A fitted model's guesses for known or invented materials:

When Nb₄Pt₅Sb₅ (space group I4̄) is calculated with ML-DFT-r2SCAN, the modulus of elasticity in shear is 47.5 GPa.
When ordered Mg₀.₅Zn₀.₅Al (space group Pnma) is calculated with ML-DFT-r2SCAN, the modulus of elasticity in shear is 31.3 GPa.
When Nb₃Ni₂Sn₃O₂ (space group Pm3̄m) is calculated with ML-r2SCAN+rVV10, the modulus of elasticity in shear is 48.4 GPa.
When SrFeCoSnO6 (space group C2/c) is calculated with ML-DFT-r2SCAN, the modulus of elasticity in shear is 46.5 GPa.